Learned estimates of DFT results for known or invented materials.

ML-r2SCAN run on GdMg2Sn in I4/mmm finished: interband ε_2 at 5 eV = 6.46
ML-r2SCAN run on tetragonal LiCaTeF in P4/nmm finished: net magnetic moment μ = 0.000 Bohr magnetons per atom
ML-r2SCAN run on La3Pd4Al2 in C2/m finished: mean ε2 over 800–2500 nm (interband only, no Drude term) = 41.6
ML-r2SCAN run on cubic MoFe₂O₅ in Im3̄m finished: Curie-Weiss temperature θ_CW = -384 K
ML-r2SCAN+rVV10 run on film of PrSF(001) on hexagonal CuAlO₂(101̄0) finished: shortest nearest-neighbor distance across the interface = 2.43 Å
ML-r2SCAN+rVV10 shifted to the HSE06 gap run on monoclinic MgCd₂Te₃ in Cc finished: photovoltaic efficiency limit of a 0.5 μm film from direct optical transitions = 18.9 %
ML-r2SCAN+U run on monoclinic CrCuKF₆ in P2₁/c finished: A^U = 0.91
ML-r2SCAN run on monoclinic CuSc₃Ge₃ in C2/m finished: Young's modulus E = 159 GPa